ML estimates for known or invented materials (not calculations)

We ran ML-r²SCAN+rVV10 on Os2As2TeSe in P21 and found that its me* is 0.74 m0.
When Y4KSbH2Se3 in P63/mmc is calculated with ML-r²SCAN, the estimated energy gap is 0.00 eV.
When the (124) facet of BiIn4P3 in Amm2 is calculated with ML-r²SCAN+rVV10, the γ_surf is 0.62 J m⁻².
We ran ML-r²SCAN on the (221) facet of Ni6MnW in P4/mmm and found that its γ_surf is 2.51 J m⁻².
When the P_i defect in PtSi64 in R-3m is calculated with an ML model of the study of a defect (r²SCAN, against HSE06's band edges) (remark: further charges may be stable), the defect formation energy for a midgap Fermi level, minimized over the allowed atomic chemical potentials is 2.99 eV.
When Sr2La3Te5 in R-3m is calculated with ML-r²SCAN+rVV10, the plasma energy is 3.15 eV.
We ran ML-PBE0 on CaSr3O4 in Amm2 (remark: without LO-TO splitting) and found that its highest Γ-point phonon frequency is 411 1/cm.
We ran ML-r²SCAN on In2BaTe4 in Pnma and found that its orientation-averaged linear expansion coefficient α(300 K) is 15.3 ×10⁻⁶ K⁻¹.
We ran ML-r²SCANh on Zr16Zn16As16P15N in C2 and found that its formation energy per atom is -0.87 eV per atom.
When the Fe_Mg defect in MgCu2SiTe3S in Cm is calculated with ML-DD-RSH-CAM (remark: further charges may be stable), the (+/0) level relative to the valence band maximum is 0.15 eV.
When Ga8Sb3As3P2 in Pmn21 (at 300 K) is calculated with ML-r²SCAN, the isotope-pure lattice thermal conductivity (LTC) is 19.7 W/m·K.
When Al2Sc2ThHo in I4/mmm is calculated with ML-r²SCAN, the formation energy per atom is -0.30 eV per atom.